ML-r²SCAN+rVV10 gives Ba3In2O6(001) [I4/mmm] with a Mo2B(101) [I4/mcm] overlayer, lattice match 2 (remark: this method failed a lab check) a work of separation of 1.8 J/m².
ML-r²SCAN+rVV10 predicts that AgAuF4(100) [I4/mcm] with a RbMnF3(100) [Pm-3m] overlayer (remark: this method failed a lab check) has a work of separation of 1.0 J/m².